Compound	Space group	Functional	Predicted minimum vertical gap between the valence and conduction bands [eV]
triclinic Cr₂H₁₂F₆N₂Cl₆P₂U₂	P-1	ML-r²SCAN+rVV10	0.94